# A fitted model's guesses for known or invented materials (not calculations)

Ac₈Sc₈Se₃S₂₁ (P2₁/c) by ML-r2SCAN+rVV10 -> predicted band gap 1.76 eV
Na₂LiZr₃Np₃O₁₂ (P4₁22) by ML-r2SCANh -> predicted band gap 2.30 eV
Zn2H27C26IO15 (R-3m) by ML-r2SCAN+rVV10 -> predicted band gap 3.14 eV
RhCuAl3 (P3m1) by ML-r²SCAN -> predicted band gap 0.00 eV
KRbCo₂Rh₂Se₆ (P2₁/m) by ML-rev-vdW-DF2 -> predicted band gap 0.31 eV
InTa₃O₉ (P4₂/mnm) by ML-r²SCAN -> predicted band gap 3.03 eV
V2InSiW16 (R-3m) by ML-r²SCAN -> predicted band gap 0.00 eV
Ba₈PdAg₂ (C2/m) by ML-r²SCAN -> predicted band gap 0.00 eV
SiGe2C6O18 (P1) by ML-r²SCAN -> predicted band gap 4.47 eV
KAs2 (P-3m1) by ML-r²SCAN -> predicted band gap 0.17 eV
Ga₅Ge₂B₃P₅O₂₀ (P1̄) by ML-r2SCAN+U -> predicted band gap 1.21 eV
In₁₅Cu₅B₄Te₁₀P₆ (P1̄) by ML-r²SCAN -> predicted band gap 0.27 eV
La₁₃Al₂TcW₁₅ (Pnma) by ML-GGA-PBEsol -> predicted band gap 0.00 eV
TlAgPbCl₆ (P312) by ML-r2SCAN+rVV10 -> predicted band gap 1.08 eV
ScSiH (R-3) by ML-r²SCAN -> predicted band gap 0.00 eV
Y3HfZrTaN4 (P4/n) by ML-r²SCAN -> predicted band gap 0.00 eV